Calculated results with some random noise added

ferroelectric orthorhombic HfO2, (Ta(Hf) + Y(Hf)) complex | approximate HSE06 (remark: some electrons of Ta_Hf–Y_Hf(-4) may be the host's own; some electrons of Ta_Hf–Y_Hf(-5) may be the host's own; Ta_Hf–Y_Hf(-5) may not be converged) | (4−/5−) transition level above the valence band: 5.69 eV